Formula  Symmetry  Theory  ΔHf [eV per atom]
BaB2O4  Imma  ML-r2SCAN meta-GGA  -2.85